Machine-learning estimates, not calculations

When a carbon–yttrium defect pair (Cᵢ–Y_Al) in θ-aluminum oxide (C2/m) is calculated with ML-estimated HSE06 hybrid DFT, the complex binding energy for (Y_Al–Cᵢ)[3+] formed from Y_Al[0] + Cᵢ[3+] (> 0 is attractive) is 0.24 eV.
When In on Sn's site next to Nb on Sn's site in α-SnO (P4/nmm) is calculated with estimated HSE06 hybrid DFT, the complex binding energy for Fermi level at the conduction band minimum (> 0 is attractive) is 0.27 eV.
We ran surrogate HSE06 hybrid DFT on Ga on O's site next to Na on Zn's site in wurtzite ZnO (P63mc) and found that its complex binding energy for (Ga_O–Na_Zn)[3+] formed from Ga_O[3+] + Na_Zn[1-] + h⁺ (> 0 is attractive) is 2.89 eV.
When F on N's site next to La on Ga's site in wurtzite GaN (P63mc) is calculated with ML-estimated HSE06 hybrid DFT, the complex binding energy for neutral pair from neutral constituents (> 0 is attractive) is 1.1 eV.
We ran ML-HSE06 hybrid DFT on a carbon–lanthanum defect pair (Cᵢ–La_Y) in cubic yttria (Ia3̄) and found that its complex binding energy for (La_Y–Cᵢ)[1+] formed from La_Y[0] + Cᵢ[1+] (> 0 is attractive) is 0.17 eV.
We ran ML-HSE06 hybrid DFT on F on O's site next to interstitial Cu in bixbyite In2O3 (Ia-3) and found that its complex binding energy for (F_O–Cuᵢ)[3+] formed from F_O[1+] + Cuᵢ[2+] (> 0 is attractive) is -0.7 eV.
When a tungsten–calcium defect pair (W_Ge–Ca_Ge) in argutite (germania) is calculated with surrogate HSE06 hybrid DFT, the complex binding energy for neutral pair from neutral constituents (> 0 is attractive) is 5.79 eV.
We ran estimated HSE06 hybrid DFT on a vacancy–zinc defect pair (V_O–Zn_Hf) in ordered Hf₀.₅Zr₀.₅O₂ (Pc) (an ordered alloy) and found that its complex binding energy for (Zn_Hf–V_O)[2-] formed from Zn_Hf[2-] + V_O[0] (> 0 is attractive) is 0.98 eV.
When Sb on Al's site next to Sn on La's site in rhombohedral LaAlO3 (R-3c) is calculated with ML-HSE06 hybrid DFT, the complex binding energy for (Sb_Al–Sn_La)[1-] formed from Sb_Al[0] + Sn_La[1-] (> 0 is attractive) is 0.4 eV.
We ran estimated HSE06 hybrid DFT on a chlorine–bismuth defect pair (Clᵢ–Bi_Si) in 4H-silicon carbide and found that its complex binding energy for neutral pair from neutral constituents (> 0 is attractive) is 1.87 eV.
We ran estimated HSE06 hybrid DFT on a scandium–magnesium defect pair (Sc_Al–Mg_Al) in aluminum nitride (AlN) and found that its complex binding energy for neutral pair from neutral constituents (> 0 is attractive) is 0.04 eV.
When a tungsten–carbon defect pair (W_Hf–C_O) in monoclinic hafnia (P2₁/c) is calculated with surrogate HSE06 hybrid DFT, the complex binding energy for Fermi level at the host's own trapped hole's level (> 0 is attractive) is -2.31 eV.